Machine-learning estimates, not calculations

* orthorhombic YGe3(021)/rhombohedral Y2C(0001) interface: estimated r²SCAN+rVV10 work of separation 2.46 J/m²
* orthorhombic NiSi(001)/hexagonal TiSe(10-10) interface: estimated r²SCAN+rVV10 work of separation 1.47 J/m²
* cubic Ti2C(111)/tetragonal TiH2(101) interface: estimated r²SCAN+rVV10 work of separation 3.93 J/m²
* C2/m Nb6C5(110) on Fm-3m NdSe(100): estimated r²SCAN+rVV10 work of separation 2.03 J/m²